Surrogate-model predictions

formula & functional & remark & result \\
\hline
film of C2/c SrAl$_4$O$_7$ (100) on Pna2$_1$ BeSiN$_2$ (100) & estimated r2SCAN+rVV10 & - & work of separation per unit area 1.8 J m-2 \\
film of P4/mbm Ta$_3$B$_2$ (110) on Pm$\bar{3}$m Ni$_3$Ge (111) & estimated r2SCAN+rVV10 & - & work of separation per unit area 4.54 J m-2 \\
Ce (111)/CaMoO$_4$ (001) & estimated r2SCAN+rVV10 & this method failed a lab check: a work of adhesion's change between two substrates & interface separation energy 2.2 J m-2 \\
film of Pnma PdSi (101) on P6/mmm ThNi$_2$ (0001) & estimated r2SCAN+rVV10 & - & work of separation per unit area 3.49 J m-2 \\